Formula	Theory	Work of adhesion W_adh for rigid separation [J/m2]
monolayer GaTe on HfTe2	ML-r2SCAN+rVV10	0.23
monolayer GeSe on TiTe2	ML-r2SCAN+rVV10	0.33
PtTe–1L SnSe2 interface	ML-r2SCAN+rVV10	0.31
NbC(100)–1L ZrS2 interface	ML-r2SCAN+rVV10	1.06
Pt(110)–1L PtTe2 interface	ML-r2SCAN+rVV10	2.17
monolayer ZrSe3 on HfSiS	ML-r2SCAN+rVV10	0.34
NbS2–1L SnO interface	ML-r2SCAN+rVV10	0.30
IrO2(110)–1L GaSe interface	ML-r2SCAN+rVV10	0.42
Y(10-10)–1L WSSe (S side down) interface	ML-r2SCAN+rVV10	2.60
Hf(10-10)–1L arsenene interface	ML-r2SCAN+rVV10	5.26
NiSi2(110)–1L WSe2 interface	ML-r2SCAN+rVV10	0.37
VS2–1L ZrS2 interface	ML-r2SCAN+rVV10	0.25
In(101)–1L GeS interface	ML-r2SCAN+rVV10	0.49
monolayer phosphorene on Ru(10-11)	ML-r2SCAN+rVV10	4.95
Sb(01-12)–1L WSe2 interface	ML-r2SCAN+rVV10	0.35
V(110)–1L BiOI interface	ML-r2SCAN+rVV10	1.01
monolayer SnS2 on W(110)	ML-r2SCAN+rVV10	7.60
Ir(100)–1L SnSe2 interface	ML-r2SCAN+rVV10	4.84
TaC(100)–1L WSi2N4 interface	ML-r2SCAN+rVV10	0.44
Ir(111)–1L GeS interface	ML-r2SCAN+rVV10	2.16
ZrC(100)–1L MoSi2N4 interface	ML-r2SCAN+rVV10	0.39
VSe2–1L WSi2N4 interface	ML-r2SCAN+rVV10	0.31
Bi(01-12)–1L GaSe interface	ML-r2SCAN+rVV10	0.28
ZrSiTe–1L TiS3 interface	ML-r2SCAN+rVV10	0.30
ZrSiTe–1L BiOCl interface	ML-r2SCAN+rVV10	0.20
Ir(100)–1L Bi2Se3 interface	ML-r2SCAN+rVV10	3.33
NbC(100)–1L WSi2N4 interface	ML-r2SCAN+rVV10	0.43
Ca2N–1L Sb2Te3 interface	ML-r2SCAN+rVV10	2.02
Rh(111)–1L TiS3 interface	ML-r2SCAN+rVV10	2.44
TaN(100)–1L PdS2 interface	ML-r2SCAN+rVV10	3.94
Al(110)–1L WSSe (S side down) interface	ML-r2SCAN+rVV10	0.59
Cu3Au(111)–1L GeSe interface	ML-r2SCAN+rVV10	1.06